Surrogate-model predictions

{"formula": "alpha-GaN", "case": "rhenium–boron defect pair (Re_Ga–B_Ga)", "xc": "estimated HSE06", "pairing energy (> 0 is attractive) for B_Ga^{0} + Re_Ga^{3+} ⇌ (B_Ga–Re_Ga)^{3+} [eV]": 0.26}
{"formula": "2H-AlN", "case": "vacancy–tin defect pair (V_Al–Sn_Al)", "xc": "ML-HSE06", "pairing energy (> 0 is attractive) for Sn_Al^{1+} + V_Al^{1+} ⇌ (Sn_Al–V_Al)^{2+} [eV]": -0.43}
{"formula": "HfO2", "sg": "Pca21", "case": "C on Hf's site next to Re on Hf's site", "xc": "ML-HSE06", "pairing energy (> 0 is attractive) for C_Hf^{4-} + Re_Hf^{4-} ⇌ (C_Hf–Re_Hf)^{8-} [eV]": -0.72}
{"formula": "rutile (TiO2)", "case": "fluorine–bromine defect pair (F_i–Br_O)", "xc": "estimated HSE06", "pairing energy (> 0 is attractive) for Fermi level at the host's own trapped hole's level [eV]": 0.38}
{"formula": "alpha-Ge", "case": "beryllium–boron defect pair (Be_i–B_Ge)", "xc": "ML-estimated HSE06", "pairing energy (> 0 is attractive) for Fermi level in the middle of the gap [eV]": 0.78}
{"formula": "4H-SiC", "case": "tantalum–rhenium defect pair (Ta_C–Re_C)", "xc": "ML-HSE06", "pairing energy (> 0 is attractive) for Re_C^{1+} + Ta_C^{1+} ⇌ (Re_C–Ta_C)^{2+} [eV]": 0.21}
{"formula": "Si-I", "case": "cobalt–beryllium defect pair (Co_i–Be_Si)", "xc": "estimated HSE06", "pairing energy (> 0 is attractive) for Be_Si^{2-} + Co_i^{1+} ⇌ (Be_Si–Co_i)^{1-} [eV]": 1.15}
{"formula": "zincite (ZnO)", "case": "rhenium–arsenic defect pair (Re_Zn–As_O)", "xc": "ML-predicted HSE06", "pairing energy (> 0 is attractive) for As_O^{1-} + Re_Zn^{2+} ⇌ (As_O–Re_Zn)^{1+} [eV]": 1.78}